Estimates for ideal, clean interfaces

Q: What does estimated r2SCAN+rVV10 give for Sr2Sn(101) [Pnma] grown on ZnO(10-10) [P63mc]?
A: The interface separation energy is 1.9 J m-2.

Task: estimate the estimated r2SCAN+rVV10 result for the SiO2(001) (α-cristobalite structure)–Os(0001) interface (remark: this method failed a lab check: a work of adhesion's change between two substrates).
Answer: work of interfacial separation per unit area 2 J m-2